Machine-learning estimates, not calculations

| formula | symmetry | system | functional | remark | result |
|---|---|---|---|---|---|
| hafnium dioxide | Pca2₁, orthorhombic | substitutional Ta on the Hf site complexed with substitutional Lu on the Hf site | surrogate HSE06 | shallow levels aren't counted | triple acceptor level (2-/3-) above E_v 5.38 eV |
| silicon carbide | F4̄3m, cubic | vacancy-mediated vanadium diffusion on the C sublattice, 3C, singly positive | surrogate HSE06 | - | migration barrier 4.54 eV |
| ordered Hf₀.₅Zr₀.₅O₂ | Pc, monoclinic | F interstitial defect complexed with substitutional Na on the Zr site, an ordered alloy | ML-predicted HSE06 | shallow levels aren't counted | acceptor level (0/-) above E_v 1.07 eV |
| wurtzite AlN | P63mc | Y on Al's site next to interstitial Ni | estimated HSE06 | - | pairing energy (> 0 is attractive) for (Y_Al-Niᵢ)⁻ formed from Y_Al⁰ + Niᵢ⁻ 0.52 eV |